According to ML-HSE06, Ge on As's site in SiBAs (Imm2) (remark: further charges may be stable) has a (0/-) level relative to the valence band maximum of 0.11 eV.

At the ML-HSE06 level, Li incorporated on the Zn sublattice in ZnTeO4 (P2/c) (remark: further charges may be stable) shows a (0/-) level relative to the valence band maximum of 0.55 eV.

According to ML-r2SCAN+rVV10 with HSE06 band edges, a vacancy on the Se sublattice in CdCu2SiTe3Se (Cm) (remark: further charges may be stable) has a (0/-) level relative to the valence band maximum of 1.05 eV.

At the ML-HSE06 level, Mg on Al's site in Zn2AlO2N (Cmc21) (remark: further charges may be stable) shows a (0/-) level relative to the valence band maximum of 1.13 eV.

According to ML-DD-RSH-CAM, antisite N on the O sublattice in MgFeP3O2N5 (P21/c) (remark: further charges may be stable) has a (0/-) level relative to the valence band maximum of 2.01 eV.

At the ML-r2SCAN with HSE06 band edges level, N incorporated on the O sublattice in YBO2Se (Cmc21) (remark: further charges may be stable) shows a (0/-) level relative to the valence band maximum of 0.34 eV.

According to ML-r2SCAN+rVV10 with HSE06 band edges, a native Te interstitial in Bi2Te3 (P63mc) (remark: further charges may be stable) has a (0/-) level relative to the valence band maximum of 0.84 eV.

According to ML-r2SCAN with HSE06 band edges, a vacancy on the Te sublattice in AgTe2F11 (Ima2) (remark: further charges may be stable) has a (0/-) level relative to the valence band maximum of 1.23 eV.